Task: estimate the ML-r2SCAN result for the Re3Co2N (100) surface (P4132).
Answer: surface energy σ 2.82 J/m2

Task: estimate the ML-r²SCAN+rVV10 result for the Sc4Bi3Sb (110) surface (Pm-3m).
Answer: surface energy σ 0.97 J/m2

Q: What does ML-PBEsol give for the NbFe2C2 (010) surface (P-1)?
A: The surface energy σ is 1.95 J/m2.

Q: What does ML-r2SCAN give for the Zn2V2O7 (110) surface (C2/m)?
A: The surface energy σ is 0.54 J/m2.